Estimates, from a fitted model

# ML-estimated characteristic Debye temperature [K]; ML-estimated bulk modulus [GPa]; ML-estimated rigidity modulus [GPa]; ML-estimated total thermal conductivity [W/(cm K)]; ML-estimated atomic volume Ω [Å³]
Ag0.32Sb1.92Cr0.08Se3 170 34.8 14.7 0.0074 27
VFeGeRu 420 218 94 0.13 12.7
NiTaO3 420 183 82 0.038 10.7
Co1.125Fe0.125Ge 410 174 83 0.09 12.8
Ba3YTe5 170 35.1 18.8 0.029 36
In0.13Sn0.87Te 190 37.8 19.9 0.017 32
CaMo3O10 340 43.6 26.5 0.021 14.6
Tb3Ge6Ru8 340 171 78 0.11 16.4